# Output of a DFT surrogate for possibly hypothetical materials (not first-principles results)

When amorphous indium silicon oxide (Si/(In+Si) = 0.33) is calculated with ML-r2SCAN with HSE06's shift (remark: a learned potential made the glass; this method failed a lab check), the index of refraction at 633 nm is 1.885.
When amorphous Ta30Hf29Ge24Ti17 oxide is calculated with ML-r2SCAN with HSE06's shift (remark: a learned potential made the glass; this method failed a lab check), the index of refraction at 633 nm is 2.027.
We ran ML-r2SCAN with HSE06's shift on amorphous Si65Zr35 oxynitride with 82% N (remark: a learned potential made the glass; this method failed a lab check) and found that its index of refraction at 633 nm is 2.278.
When amorphous Hf-Zr-Si-O (cation ratio Hf:Zr:Si = 63:23:14) is calculated with ML-r2SCAN with HSE06's shift (remark: a learned potential made the glass; this method failed a lab check), the index of refraction at 633 nm is 2.040.
When amorphous zirconium lanthanum oxide (Zr0.95La0.05O1.975) is calculated with ML-r2SCAN with HSE06's shift (remark: a learned potential made the glass; this method failed a lab check), the index of refraction at 633 nm is 2.196.
We ran ML-r2SCAN with HSE06's shift on amorphous titanium niobium oxide (Nb/(Ti+Nb) = 0.42) (remark: a learned potential made the glass; this method failed a lab check) and found that its index of refraction at 633 nm is 2.330.
When amorphous titanium lanthanum germanium oxide (La/(Ti+La+Ge) = 0.36, Ge/(Ti+La+Ge) = 0.22) is calculated with ML-r2SCAN with HSE06's shift (remark: a learned potential made the glass; this method failed a lab check), the index of refraction at 633 nm is 2.083.
When amorphous Si51Mg49 oxynitride with 39% N is calculated with ML-r2SCAN with HSE06's shift (remark: a learned potential made the glass; this method failed a lab check), the index of refraction at 633 nm is 1.770.
We ran ML-r2SCAN with HSE06's shift on amorphous barium tantalum zirconium oxide (Ta/(Ba+Ta+Zr) = 0.42, Zr/(Ba+Ta+Zr) = 0.12) (remark: a learned potential made the glass; this method failed a lab check) and found that its index of refraction at 633 nm is 1.911.
When amorphous titanium zinc oxide (Zn/(Ti+Zn) = 0.46) is calculated with ML-r2SCAN with HSE06's shift (remark: a learned potential made the glass; this method failed a lab check), the index of refraction at 633 nm is 2.249.
We ran ML-r2SCAN with HSE06's shift on amorphous In68Ni13Ge10Si9 oxide (remark: a learned potential made the glass; this method failed a lab check) and found that its index of refraction at 633 nm is 2.019.
When amorphous yttrium niobium oxide (Nb/(Y+Nb) = 0.4) is calculated with ML-r2SCAN with HSE06's shift (remark: a learned potential made the glass; this method failed a lab check), the index of refraction at 633 nm is 2.091.
When amorphous Pb-doped SrO (24 cation % Pb) is calculated with ML-r2SCAN with HSE06's shift (remark: a learned potential made the glass; this method failed a lab check), the index of refraction at 633 nm is 2.056.
When amorphous IGTO (In:Ga:Sn = 46:29:25) is calculated with ML-r2SCAN with HSE06's shift (remark: a learned potential made the glass; this method failed a lab check), the index of refraction at 633 nm is 2.056.
We ran ML-r2SCAN with HSE06's shift on amorphous Zr49Sr20Mg16Al15 oxide (remark: a learned potential made the glass; this method failed a lab check) and found that its index of refraction at 633 nm is 1.952.
When amorphous indium tin tellurium oxide (Sn/(In+Sn+Te) = 0.32, Te/(In+Sn+Te) = 0.21) is calculated with ML-r2SCAN with HSE06's shift (remark: a learned potential made the glass; this method failed a lab check), the index of refraction at 633 nm is 2.104.